Approximate values from a learned model for possibly hypothetical materials

Compound  Space group  Case  Functional  Remark  Result
W3In/a-SiO2 gate stack  -  -  ML-r²SCAN  a learned potential made the glass; this method failed a lab check  Φ_m,eff 4.19 eV
Ba4SiN4  #14  (10-1) face  ML-r²SCAN  -  surface energy γ 0.50 J/m^2
RaSr2Ca2MgMn3O12  I4mm  -  ML-HSE06  -  E_f -2.44 eV per atom
CoIrBi6  #12  (112) face  ML-PBEsol  -  workfunction 4.24 eV
SrNiZn2  #14  migration of the strontium vacancy, path: the easiest  ML-r2SCAN on a learned potential's paths  -  migration barrier 0.71 eV
Mg2Cu/AlGaN2(000-1) interface  -  -  ML-r2SCAN with HSE06 band edges  this method failed a lab check  electron barrier height 1.74 eV
CrGe/c-BN(001) interface  -  -  ML-r²SCAN  -  interfacial energy γ 4.30 J/m^2
Ti9Zn2CSeN6  #164  -  ML-r²SCAN  -  Drude plasma energy ħΩ_p 2.68 eV
CaZnO2  #156  iridium-for-oxygen substitution (Ir_O)  an ML model of the study of a defect (r2SCAN, against HSE06's band edges)  further charges may be stable  defect formation energy for a midgap Fermi level, minimized over the allowed atomic chemical potentials 3.49 eV
amorphous Se50Ge32In18  -  -  ML-r²SCAN  a learned potential made the glass  static relative permittivity ε_r 23.7
KBaInO3  #143  -  ML-r²SCAN  without LO-TO splitting  maximum zone-center phonon frequency (no LO-TO splitting) 612 cm⁻¹
Li2Nb3O6H  #187  -  ML-r²SCAN  -  r2SCAN high-frequency relative permittivity 7.64
RbFeSeS  #12  -  ML-r2SCAN+rVV10  without LO-TO splitting  maximum zone-center phonon frequency (no LO-TO splitting) 377 cm⁻¹
NdMg2In  #51  (201) face  ML-r²SCAN  -  workfunction 3.56 eV
Al12Zn8Fe5Pd15  #147  neutral missing iron atom (v_Fe), at the Fe-rich extreme  ML-r²SCAN  -  defect formation enthalpy ΔH_f 0.02 eV
4H-SiC channel with an a-BO0.91N0.39 dielectric  -  -  ML-r2SCAN with hybrid band edges  a learned potential made the glass; this method failed a lab check  conduction-edge offset (barrier for electrons) 3.44 eV